ML-r2SCAN meta-GGA predicts that SrNiPtAl₅ in Imm2 has a cohesive energy including spin-orbit coupling of 4.37 eV per atom. ML-r2SCAN meta-GGA predicts that Mg₄MnSn in P1̄ has a cohesive energy including spin-orbit coupling of 2.22 eV per atom. ML-r2SCAN meta-GGA gives CuAu3Zn in C2/c a cohesive energy including spin-orbit coupling of 3.35 eV per atom. ML-r2SCAN meta-GGA gives Zn₃Ga₂₄Sn₁₀Pd₁₂Pt₅ in C2/m a cohesive energy including spin-orbit coupling of 3.65 eV per atom. ML-r2SCAN meta-GGA predicts that HfZrPt in P6₃/mmc has a cohesive energy including spin-orbit coupling of 6.45 eV per atom. ML-r2SCAN meta-GGA gives Ni₆As₂P in P1 a cohesive energy including spin-orbit coupling of 4.35 eV per atom. ML-r2SCAN meta-GGA gives LaTiPt₆ in P4/mmm a cohesive energy including spin-orbit coupling of 5.77 eV per atom. ML-r2SCAN meta-GGA gives LaRhPtP2 in P4/nmm a cohesive energy including spin-orbit coupling of 5.42 eV per atom.